Surrogate-model predictions

ML-estimated r2SCAN+rVV10 run on P4/mbm Nb3B2(100) on P4/nmm PbClF(001) (remark: this method failed a lab check: work of separation) finished: work of separation = 1.43 J/m²
ML-estimated r2SCAN+rVV10 run on P6/mmm YSi2(11-20) on F-43m VFeSb(100) (remark: this method failed a lab check: work of separation) finished: work of separation = 1.98 J/m²
ML-estimated r2SCAN+rVV10 run on monoclinic Ga2Se3(010)/rhombohedral NaTmS2(10-14) interface finished: work of separation = 0.62 J/m²
ML-estimated r2SCAN+rVV10 run on F-43m CdSe(111)A on R-3m Bi2Te2S(0001) finished: work of separation = 0.31 J/m²
ML-estimated r2SCAN+rVV10 run on Pmmn TaNi3(010) on Pnma BiF3(010) (remark: this method failed a lab check: work of separation) finished: work of separation = 1.59 J/m²
ML-estimated r2SCAN+rVV10 run on fcc Co(100)/tetragonal CoSn2(100) interface finished: work of separation = 2.18 J/m²
ML-estimated r2SCAN+rVV10 run on tetragonal Sr4As2O(001)/hexagonal AlN(10-10) interface finished: work of separation = 1.92 J/m²
ML-estimated r2SCAN+rVV10 run on Pa-3 PdSb2(111) on P6/mmm TaB2(0001) finished: work of separation = 3.17 J/m²